ML-HSE06 gives a-Si0.58Sc0.24Mg0.18Ox (remark: a learned potential made the glass) a predicted gap with tail states of 5.59 eV.